Estimates from a network trained on simulations for materials that may not exist (not calculations).

| Crystal | Theory | Remark | Electron barrier [eV] |
|---|---|---|---|
| amorphous Dy1O0.91N0.39 on GaN | ML-r²SCAN with hybrid band edges | a learned potential made the glass; this method failed a lab check; 4f levels left out | 0.8 |
| InP channel with an a-Zr0.7La0.3O1.85 dielectric | ML-r²SCAN with hybrid band edges | a learned potential made the glass; this method failed a lab check | 2.3 |
| 1L-MoS2 channel with an a-SiZrO4 dielectric | ML-r²SCAN with hybrid band edges | a learned potential made the glass; this method failed a lab check | 2.2 |
| 1L-MoSe2 channel with an a-Ho0.7Mg0.3O1.35 dielectric | ML-r²SCAN with hybrid band edges | a learned potential made the glass; this method failed a lab check; 4f levels left out | 2.9 |
| amorphous Y0.7Dy0.3O1.5 on GaN | ML-r²SCAN with hybrid band edges | a learned potential made the glass; this method failed a lab check; 4f levels left out | 1.3 |
| InP channel with an a-Ti0.8Pr0.2O1.9 dielectric | ML-r²SCAN with hybrid band edges | a learned potential made the glass; this method failed a lab check; 4f levels left out | 1.5 |
| amorphous Er0.7Zn0.3O1.35 on 4H-SiC | ML-r²SCAN with hybrid band edges | a learned potential made the glass; this method failed a lab check; 4f levels left out | -0.5 |
| 1L-MoS2 channel with an a-Ge0.7Ti0.3O2 dielectric | ML-r²SCAN with hybrid band edges | a learned potential made the glass; this method failed a lab check | 1.1 |